Task: estimate the ML-r²SCAN result for ScTi2CrNi4Pt8 [I4/mmm].
Answer: resistivity scaling figure of merit ρλ for the best axis 16 ×10⁻¹⁶ Ω m²

Task: estimate the ML-r2SCAN+rVV10 result for Fm-3m KF (100) on a P2/c ScTaO4 (110) substrate.
Answer: potential step due to the interface dipole -2.5 eV